In place of calculations or measurements, all entries below give a machine-learned model's estimate of what the named method would yield. Some random noise has been added.

The predicted binding energy (neutral pair from neutral constituents, positive if bound) for the complex formed by a substitutional molybdenum dopant and a substitutional rhenium dopant in diamond-cubic germanium (Fd$\bar{3}$m), using ML-predicted hybrid DFT (HSE06), is about 1.6 eV.
Density functional theory with ML-predicted hybrid DFT (HSE06) puts the binding energy E<sub>b</sub> for neutral defects (positive means attraction) for the (C<sub>i</sub>–Pd<sub>i</sub>) defect complex in zinc-blende Si<sub>0.5</sub>Ge<sub>0.5</sub> (#216, ordered alloy structure) at 1.53 eV.
Checked the ML-predicted hybrid DFT (HSE06) interstitial detachment energy (cost of moving the added interstitial far from the cluster, all species neutral) for Al at an interstitial site added to a vacancy with three Ga on neighbouring lattice sites in diamond-cubic germanium (Fd-3m, #227) and got 4.16 eV.
Within ML-predicted hybrid DFT (HSE06), the pair binding energy for neutral pair from neutral constituents (> 0 is attractive) for a complex of a substitutional Cl impurity and interstitial Zr (Cl_{Si}–Zr_{i}) in Si (elemental silicon) comes to 2.6 eV.
[ML-predicted hybrid DFT (HSE06)] The E_bind (energy cost of separating the pair) for neutral pair from neutral constituents for Cl on Ge's site next to interstitial Hf in diamond-cubic Ge (Fd-3m) is about 2.22 eV.
Using ML-predicted hybrid DFT (HSE06), we find that the association energy (energy cost of separating the pair) for neutral defects for H on Ge's site next to interstitial Ag in zinc-blende SiGe (F-43m, an ordered alloy) is 3.0 eV.
For Ga on Si's site next to vanadium on Si's site in diamond cubic Si (Fd-3m), ML-predicted hybrid DFT (HSE06) gives the pair binding energy for neutral pair from neutral constituents (positive means attraction) as 1.1 eV.
If ML-predicted hybrid DFT (HSE06) is used for a pair made of vanadium in an interstitial position and a Zn atom occupying a Ge lattice site in zinc-blende GeSi (an ordered alloy), the resulting binding energy (positive if they attract) (between neutral defects) is 1.8 eV.
For reference, the ML-predicted hybrid DFT (HSE06) binding energy of the added interstitial for the Cr interstitial trapped by a vacancy whose nearest neighbours include three As in diamond-cubic Ge (remark: all defects neutral) is about 2.97 eV.
[ML-predicted hybrid DFT (HSE06)] The capture energy (drop in energy on adding one neutral interstitial to the neutral cluster) for the defect in diamond-cubic germanium made by adding one Cr atom in an interstitial position to the vacancy-dopant cluster N4V is 1.4 eV.
System: N at a substitutional site neighboring Ba at a substitutional site in α-germanium; functional: ML-predicted hybrid DFT (HSE06); E_bind (neutral defects, isolated defects minus complex): 2.4 eV.
The short answer is that the ML-predicted hybrid DFT (HSE06) E_bind (positive if bound) for neutral defects for Fe on Ge's site next to Y on Si's site in zinc-blende SiGe (F-43m, an ordered alloy) is 1.7 eV.
We consider Ge on a lattice site adjacent to Sr on a lattice site in diamond cubic elemental silicon, for which the ML-predicted hybrid DFT (HSE06) binding energy (positive if they attract) (between neutral defects) is 0.27 eV.
Turning to a complex of a hydrogen interstitial and a scandium interstitial in silicon, the ML-predicted hybrid DFT (HSE06) pair binding energy (positive means attraction) for neutral defects amounts to about 1.4 eV.
For the interstitial trapping energy (energy before capture minus energy after, neutral charge states throughout) of a single Mo interstitial held at the vacancy-dopant cluster Be4V in diamond cubic Si (Fd-3m), ML-predicted hybrid DFT (HSE06) yields about 2.6 eV.
Based on ML-predicted hybrid DFT (HSE06), the complex binding energy for neutral defects (positive = bound) for the complex formed by Ta substituting for Si and a vanadium interstitial in zinc-blende GeSi (long-range-ordered alloy) is estimated at 1.9 eV.
ML-predicted hybrid DFT (HSE06) predicts the association energy (isolated defects minus complex) for neutral pair from neutral constituents for the Zr-Ba pair (Zr_Ge–Ba_Ge) in α-Ge to be 2.3 eV.
